# Output of a DFT surrogate (not first-principles results)

We ran ML-r2SCAN+rVV10 on RuAl(110)/α-silicon nitride-type Si3N4(10−10) and found that its interfacial distance is 1.85 Å.
When LiOSY (space group R3m, No. 160) is calculated with ML-r2SCAN meta-GGA, the ZPE is 49.9 meV atom⁻¹.